Estimated by a model fitted to DFT

ML-r2SCAN+rVV10 predicts that P-AuBr(001) deposited on tetragonal Cu2CdGeSe4(001) has a work of separation of 0.31 J/m2.

ML-r2SCAN+rVV10 predicts that cubic Nb3Ge(100) deposited on face-centered cubic Al(100) has a work of separation of 3.85 J/m2.

ML-r2SCAN+rVV10 gives orthorhombic Ru2Si(010) deposited on 413 MAX phase AlTi4N3(0001) a work of separation of 5.63 J/m2.

ML-r2SCAN+rVV10 gives a Cr(110)/B2O3(01−11) (trigonal boria type) stack (remark: this method failed a lab check: a work of adhesion's change between two substrates) a work of separation of 1.06 J/m2.

ML-r2SCAN+rVV10 predicts that trigonal NiTe2(0001) deposited on wolframite-type ZnWO4(110) (remark: this method failed a lab check: work of separation) has a work of separation of 0.42 J/m2.

ML-r2SCAN+rVV10 predicts that cubic VH2(111) deposited on orthorhombic Zr3AlN(001) has a work of separation of 2.45 J/m2.

ML-r2SCAN+rVV10 predicts that tetragonal FePt(101) deposited on tetragonal SnO2(100) (remark: this method failed a lab check: work of separation) has a work of separation of 1.84 J/m2.

ML-r2SCAN+rVV10 gives I4/mmm In(101) on I4/mcm Mo5Ge3(110) a work of separation of 2.23 J/m2.

ML-r2SCAN+rVV10 predicts that orthorhombic TiSi(110) deposited on rhombohedral BaSnF6(01-12) (remark: this method failed a lab check: work of separation) has a work of separation of 0.94 J/m2.

ML-r2SCAN+rVV10 gives CsCl-type TbMg(111) deposited on tetragonal Mn3Ga(001) a work of separation of 2.39 J/m2.

ML-r2SCAN+rVV10 predicts that M'-type GdTaO4(010) deposited on rhombohedral RbTmS2(0001) has a work of separation of 0.29 J/m2.

ML-r2SCAN+rVV10 predicts that B1 NaH(100) deposited on cubic BaSnO3(100) has a work of separation of 1.4 J/m2.

ML-r2SCAN+rVV10 predicts that body-centered cubic W(110) deposited on orthorhombic Cu3Sn(021) has a work of separation of 3.49 J/m2.

ML-r2SCAN+rVV10 predicts that orthorhombic Na2PtO2(011) deposited on orthorhombic SiSe2(110) has a work of separation of 0.37 J/m2.

ML-r2SCAN+rVV10 gives bcc Cr(100) deposited on body-centered cubic Nb(110) a work of separation of 3.36 J/m2.

ML-r2SCAN+rVV10 gives C49 HfGe2(001) deposited on cubic YH2(110) a work of separation of 1.79 J/m2.

ML-r2SCAN+rVV10 gives rhombohedral Ba3Nb2O8(0001) deposited on α-CaF2(111) a work of separation of 0.31 J/m2.

ML-r2SCAN+rVV10 gives cubic Mg2Sn(111) deposited on orthorhombic SrHfO3(010) a work of separation of 1.22 J/m2.

ML-r2SCAN+rVV10 predicts that Im-3m Mo(110) on Fm-3m YH2(111) has a work of separation of 2.52 J/m2.

ML-r2SCAN+rVV10 predicts that hexagonal NbSe2(0001) deposited on NaCl-type PaAs(100) has a work of separation of 1.64 J/m2.

ML-r2SCAN+rVV10 gives cubic SrTiO3(110) deposited on orthorhombic SrSnO3(001) a work of separation of 3 J/m2.

ML-r2SCAN+rVV10 predicts that Rh(001) on SiC(11−20) (4H structure) (remark: this method failed its lab check) has a work of separation of 4.3 J/m2.

ML-r2SCAN+rVV10 predicts that I41md NbAs(001) on Fm-3m HfN(100) has a work of separation of 2.56 J/m2.

ML-r2SCAN+rVV10 predicts that orthorhombic HfTe5(010) deposited on cubic ScSe(100) has a work of separation of 0.57 J/m2.